Machine-learning estimates, not calculations

- bct In(101) on top of cubic LaS(100): ML-r²SCAN+rVV10 work of separation 1.2 J/m²
- hexagonal CuS(0001) on top of Cu3Au-type HfIr3(111): ML-r²SCAN+rVV10 work of separation 2.54 J/m²
- AlB2-type YbSi2(11-20) on top of tetragonal ZrSiS(001): ML-r²SCAN+rVV10 work of separation 0.8 J/m²
- Fm-3m Co2MnAl(100) on Pa-3 PtP2(100): ML-r²SCAN+rVV10 (remark: this method failed a lab check: work of separation) work of separation 3.45 J/m²
- rhombohedral NiTiO3(0001) on top of hexagonal SrCuAs(0001): ML-r²SCAN+rVV10 work of separation 2.09 J/m²
- monoclinic CaGa4O7(100) on top of orthorhombic SiS2(100): ML-r²SCAN+rVV10 work of separation 0.45 J/m²
- hexagonal Hf(0001) on top of tetragonal Zr2Ni(101): ML-r²SCAN+rVV10 work of separation 3.41 J/m²
- rhombohedral NiS(02-21) on top of cubic Ba3SnO(110): ML-r²SCAN+rVV10 work of separation 1.45 J/m²
- cubic CoGa(110) on top of tetragonal HgCdTe2(100) [zincblende (110)]: ML-r²SCAN+rVV10 (remark: this method failed a lab check: work of separation) work of separation 1.16 J/m²
- hexagonal Ru(10-10) on top of tetragonal NbP(101): ML-r²SCAN+rVV10 work of separation 4.49 J/m²
- Fm-3m Ag(100) on C2/m Nb6C5(11-1): ML-r²SCAN+rVV10 work of separation 2.37 J/m²
- Im-3m Na(100) on Im-3m W(110): ML-r²SCAN+rVV10 work of separation 1.29 J/m²
- Ta(110) deposited on InTaO4(−111): ML-r²SCAN+rVV10 (remark: this method failed a lab check: a work of adhesion's change between two substrates) work of separation 2.67 J/m²
- hexagonal WN(10-12) on top of hexagonal BaAg5(0001): ML-r²SCAN+rVV10 work of separation 2.46 J/m²
- inverse perovskite Ti3AlN(100) on top of cubic NaBr(100): ML-r²SCAN+rVV10 (remark: this method failed a lab check: work of separation) work of separation 0.74 J/m²
- half-Heusler LiAlSi(110) on top of cubic ZnSe(110): ML-r²SCAN+rVV10 work of separation 1.58 J/m²
- Cu3Au(111) deposited on TaC(001): ML-r²SCAN+rVV10 (remark: this method has passed no lab check, and failed one on pairs that react) work of separation 2.21 J/m²
- La(111) deposited on HfSi2(101): ML-r²SCAN+rVV10 (remark: this method has passed no lab check, and failed one on pairs that react) work of separation 2.7 J/m²
- orthorhombic YSi(010) on top of orthorhombic LaAsTe(001): ML-r²SCAN+rVV10 (remark: this method failed a lab check: work of separation) work of separation 1.43 J/m²
- tetragonal WSi2(101) on top of trigonal Ta2C(10-10): ML-r²SCAN+rVV10 work of separation 4.83 J/m²
- B1 NdTe(100) on top of orthorhombic PtGe2(010): ML-r²SCAN+rVV10 work of separation 1.39 J/m²
- hexagonal Ta2AlC(0001) on top of cubic ZrB12(100): ML-r²SCAN+rVV10 work of separation 5.07 J/m²
- Cmcm SrSn(010) on Cmce Ga(001): ML-r²SCAN+rVV10 work of separation 1.11 J/m²
- D8m W5Si3(101) on top of orthorhombic ZrSi(001): ML-r²SCAN+rVV10 work of separation 4.36 J/m²
- MAX-phase Zr2InN(0001) on top of tetragonal CuInSe2(101): ML-r²SCAN+rVV10 (remark: this method failed a lab check: work of separation) work of separation 3.03 J/m²
- marcasite-type NiSb2(101) on top of hexagonal LaZn5(0001): ML-r²SCAN+rVV10 work of separation 1.8 J/m²
- P6/mmm TiB2(10-12) on Cmcm CaAg(111): ML-r²SCAN+rVV10 work of separation 2.31 J/m²
- α-Ti3SiC2(0001) on top of full-Heusler Co2FeAl(100): ML-r²SCAN+rVV10 work of separation 5.34 J/m²
- Sc(0001) deposited on SrF2(110): ML-r²SCAN+rVV10 (remark: this method failed a lab check: a work of adhesion's change between two substrates) work of separation 0.84 J/m²
- cubic TmAu(110) on top of hexagonal AuSn(10-11): ML-r²SCAN+rVV10 work of separation 2.2 J/m²
- tetragonal Pd4Se(100) on top of orthorhombic LaInO3(100): ML-r²SCAN+rVV10 (remark: this method failed a lab check: work of separation) work of separation 1.57 J/m²
- rhombohedral Ni3C(10-14) on top of face-centered cubic Pt(100): ML-r²SCAN+rVV10 work of separation 4.38 J/m²